Q: What does ML-r²SCAN give for ZnS (110) covered by Mo?
A: The interface energy E_int is 1.4 J/m^2.

Q: What does ML-r²SCAN give for GaSb (110) covered by NiGa?
A: The interface energy E_int is 0.8 J/m^2.

Task: estimate the ML-r²SCAN result for AlP (001) covered by Zr3Si2.
Answer: interface energy E_int 0.5 J/m^2

Task: estimate the ML-r²SCAN result for c-BN (110) covered by LaH2.
Answer: interface energy E_int 2.7 J/m^2

Q: What does ML-r²SCAN give for AlGaAs2 (110) covered by HfMo2?
A: The interface energy E_int is 0.6 J/m^2.

Task: estimate the ML-r²SCAN result for ZnTe (001) covered by Sc2Pt.
Answer: interface energy E_int -0.1 J/m^2

Task: estimate the ML-r²SCAN result for BeTe (110) covered by ScH2.
Answer: interface energy E_int 0.2 J/m^2

Q: What does ML-r²SCAN give for Rh2Ge on AlGaAs2(110)?
A: The interface energy E_int is 0.6 J/m^2.

Q: What does ML-r²SCAN give for AlGaSb2 (110) covered by Ti3Pd5?
A: The interface energy E_int is 0.1 J/m^2.

Task: estimate the ML-r²SCAN result for AlN (10-10) covered by MgRh.
Answer: interface energy E_int 2.0 J/m^2

Q: What does ML-r²SCAN give for PdSb2 on ZnO(10-10)?
A: The interface energy E_int is 1.3 J/m^2.

Q: What does ML-r²SCAN give for AlN (000-1) covered by Nb3Sb?
A: The interface energy E_int is 2.3 J/m^2.

Task: estimate the ML-r²SCAN result for Si (110) covered by V3Sn.
Answer: interface energy E_int 0.3 J/m^2

Q: What does ML-r²SCAN give for BP (110) covered by V2Ga5?
A: The interface energy E_int is 1.7 J/m^2.

Q: What does ML-r²SCAN give for Ge (111) covered by NiAs?
A: The interface energy E_int is 0.7 J/m^2.

Task: estimate the ML-r²SCAN result for H-terminated diamond (001) covered by MgEr.
Answer: interface energy E_int 1.2 J/m^2